Rough figures, taken from calculations and perturbed at random

monoclinic gallium oxide, Zn on the Ga site neighboring Ca on the Ga site by approximate HSE06 hybrid DFT => pairing energy (positive if bound) for neutral defects 0.46 eV
HfO2 (Pca21), F on O's site next to N on O's site by approximate HSE06 hybrid DFT (remark: F_O–N_O(+5) may not be converged) => E(5+/4+) - E_VBM 1.35 eV
4H-SiC (P63mc), C on Si's site next to interstitial N by approximate HSE06 hybrid DFT (remark: C_Si–N_i(+1) can rearrange into a lower defect; the host may rearrange around C_Si–N_i(+1); C_Si–N_i can rearrange into a lower defect; N_i can rearrange into a lower defect) => pairing energy (positive if bound) for (C_Si–N_i)^{+} from C_Si^{0} + N_i^{+} 2.1 eV